Predictions of a model fitted to DFT for known or invented materials (not simulated directly):

ML-DFT-r2SCAN run on Pt3CuGe2 (space group Ibam, orthorhombic) finished: reflectivity (550 nm) = 52 %
ML-DFT-r2SCAN run on Ba2V3RuPtN3 (space group P4mm) finished: reflectivity (550 nm) = 45 %
ML-DFT-r2SCAN run on AgCr3N (space group R-3m, rhombohedral) finished: reflectivity (550 nm) = 48 %
ML-DFT-r2SCAN run on Au3Pt24GaZn3Mg (space group Cm, monoclinic) finished: reflectivity (550 nm) = 67 %
ML-DFT-r2SCAN run on Al9ZnCa2 (space group R-3m, rhombohedral) finished: reflectivity (550 nm) = 74 %
ML-DFT-r2SCAN run on Ga2Co2LaB (space group P4/mmm, tetragonal) finished: reflectivity (550 nm) = 44 %
ML-r2SCAN+rVV10 run on Sc5Ag3Bi2Sb3 (space group Cmm2) finished: reflectivity (550 nm) = 48 %
ML-DFT-r2SCAN run on GaNiCoTi (space group F-43m, cubic) finished: reflectivity (550 nm) = 52 %
ML-DFT-r2SCAN run on Pt3WLa2Si4 (space group P-4m2, tetragonal) finished: reflectivity (550 nm) = 49 %
ML-DFT-r2SCAN run on Ga2Li7 (space group Cmmm, orthorhombic) finished: reflectivity (550 nm) = 57 %
ML-DFT-r2SCAN run on CaCoSi3 (space group I4mm) finished: reflectivity (550 nm) = 51 %
ML-DFT-r2SCAN run on SrHgCu2TeS3 (space group Cm, monoclinic) finished: reflectivity (550 nm) = 18 %